Calculated results with some random noise added

{"compound": "monoclinic HfO2", "system": "nitrogen-nitrogen pair (N_i–N_i)", "method": "approximate HSE06 hybrid DFT", "remark": "N_i–N_i(-6) can rearrange into a lower defect; N_i–N_i(-6) is lower with its parts further apart; the host may rearrange around N_i–N_i(-6); N_i–N_i(-6) may not be converged; N_i(-3) can rearrange into a lower defect; the host may rearrange around N_i(-3); N_i can rearrange into a lower defect", "pairing energy for (N_i-N_i)⁻⁶ formed from N_i⁻³ + N_i⁻³ (isolated defects minus complex) [eV]": -1.27}